MgCr2S4 in Fd-3m by ML-hybrid DFT (HSE06) -> ε<sub>∞</sub> 6.52
monoclinic Ac<sub>3</sub>B<sub>2</sub>As<sub>3</sub>N<sub>2</sub>O<sub>20</sub> in C2/c by ML-hybrid DFT (HSE06) -> ε<sub>∞</sub> 2.86
triclinic In<sub>3</sub>Ga<sub>8</sub>AsP<sub>12</sub> in P1 by ML-DFT (r2SCAN) -> ε<sub>∞</sub> (r2SCAN) 10.8
cubic Na<sub>3</sub>AlS<sub>3</sub> in P2<sub>1</sub>3 by ML-hybrid DFT (HSE06) -> ε<sub>∞</sub> 3.51